At the ML-r2SCAN level, V$_{9}$GeB$_{3}$Mo$_{3}$Ru (Pnma, No. 62) shows a universal elastic anisotropy (A$_{U}$) of 0.06.
At the ML-r2SCAN level, Nb$_{2}$NiAu (P4/mmm, No. 123) shows a universal elastic anisotropy (A$_{U}$) of 2.5.
At the ML-r²SCAN+U level, LiEuVF$_{6}$ (C2/c, No. 15) shows a universal elastic anisotropy (A$_{U}$) of 0.7.
At the ML-r²SCAN+rVV10 level, SrAcCd$_{4}$SbTe$_{4}$S (C2/c, No. 15) shows a universal elastic anisotropy (A$_{U}$) of 0.6.
At the ML-r2SCAN level, Na$_{2}$Mn$_{2}$Cr$_{2}$FeSi$_{2}$C$_{3}$ (P6$_{3}$mc, No. 186) shows a universal elastic anisotropy (A$_{U}$) of 1.0.
According to ML-r2SCAN, CrPd6Al (Cmmm) has a universal elastic anisotropy (A$_{U}$) of 1.3.
According to ML-r2SCAN, RbV3O6(SeO3)2 (P63) has a universal elastic anisotropy (A$_{U}$) of 1.8.
According to ML-r2SCAN, Y11Sn2Si8 (I4/mmm) has a universal elastic anisotropy (A$_{U}$) of 0.17.
According to ML-r2SCAN, Sc$_{8}$Zr$_{3}$OS$_{4}$ (R$\bar{3}$m, No. 166) has a universal elastic anisotropy (A$_{U}$) of 0.5.
At the ML-r2SCAN level, Eu$_{3}$ScMnAl$_{2}$Ge (I$\bar{4}$m2, No. 119) shows a universal elastic anisotropy (A$_{U}$) of 0.5.
At the ML-r2SCAN level, YMgGa$_{2}$PtN$_{2}$ (P1, No. 1) shows a universal elastic anisotropy (A$_{U}$) of 0.6.
According to ML-r2SCAN, Y2IrAlH12 (I-42d) has a universal elastic anisotropy (A$_{U}$) of 0.3.
According to ML-r2SCAN, TaW5C6 (C2/m) has a universal elastic anisotropy (A$_{U}$) of 0.25.
At the ML-r²SCAN+rVV10 level, Y4AuTe2Se (P2/m) shows a universal elastic anisotropy (A$_{U}$) of 1.5.
At the ML-r2SCAN level, Ba$_{2}$InAs$_{2}$F (P4$_{2}$/mcm, No. 132) shows a universal elastic anisotropy (A$_{U}$) of 0.4.
At the ML-r2SCAN level, Hf$_{5}$Zr$_{4}$Ag (P4/mmm, No. 123) shows a universal elastic anisotropy (A$_{U}$) of 0.9.
At the ML-r2SCAN level, Cu$_{5}$Zn$_{4}$In (P4/mmm, No. 123) shows a universal elastic anisotropy (A$_{U}$) of 7.
At the ML-r2SCAN level, ZrNbZn$_{2}$ (P4/mmm, No. 123) shows a universal elastic anisotropy (A$_{U}$) of 3.
According to ML-r2SCAN, Mo$_{3}$GaSi$_{5}$ (I4mm, No. 107) has a universal elastic anisotropy (A$_{U}$) of 0.15.
At the ML-r2SCAN level, Ba$_{3}$PN (Pnma, No. 62) shows a universal elastic anisotropy (A$_{U}$) of 0.4.
At the ML-r2SCAN level, Ca$_{5}$Hf$_{3}$H (I4/mcm, No. 140) shows a universal elastic anisotropy (A$_{U}$) of 0.4.
At the ML-r²SCAN+U level, V2(PSe4)3 (P21/c) shows a universal elastic anisotropy (A$_{U}$) of 1.2.
At the ML-r2SCAN level, Cu$_{2}$AgGe$_{4}$ (R$\bar{3}$m, No. 166) shows a universal elastic anisotropy (A$_{U}$) of 1.5.
At the ML-r²SCAN+rVV10 level, Ta$_{2}$CSeSb (P3m1, No. 156) shows a universal elastic anisotropy (A$_{U}$) of 3.
According to ML-r2SCAN, Nb$_{12}$Sn$_{2}$GeC$_{9}$ (R$\bar{3}$m, No. 166) has a universal elastic anisotropy (A$_{U}$) of 0.21.
According to ML-r2SCAN, Ba$_{2}$Y$_{5}$Al$_{4}$NiGe$_{9}$ (P$\bar{6}$2m, No. 189) has a universal elastic anisotropy (A$_{U}$) of 0.27.
At the ML-r2SCAN level, La$_{5}$NSe$_{4}$ (C2/m, No. 12) shows a universal elastic anisotropy (A$_{U}$) of 1.1.
According to ML-r²SCAN+rVV10, La2N2S (C2/c) has a universal elastic anisotropy (A$_{U}$) of 0.3.
At the ML-r2SCAN level, Sc$_{4}$CuGaAl$_{2}$ (R$\bar{3}$m, No. 166) shows a universal elastic anisotropy (A$_{U}$) of 3.
According to ML-r2SCAN, Sr$_{3}$LaIr$_{8}$ (R3m, No. 160) has a universal elastic anisotropy (A$_{U}$) of 0.18.
According to ML-r2SCAN, Li$_{2}$Nb$_{4}$O$_{7}$(SeO$_{3}$)$_{4}$ (P$\bar{1}$, No. 2) has a universal elastic anisotropy (A$_{U}$) of 1.3.
According to ML-r²SCAN+rVV10, CaAl$_{2}$(NH$_{2}$)$_{8}$ (Pc, No. 7) has a universal elastic anisotropy (A$_{U}$) of 1.3.